ML estimates (not simulated directly).

We ran ML-r²SCAN on C₁₄H₂₀N₄S [Pmmm, #47] and found that its bulk modulus K is 11 GPa.

When TaCaGe [P4/nmm, #129] is calculated with ML-r²SCAN, the bulk modulus K is 75 GPa.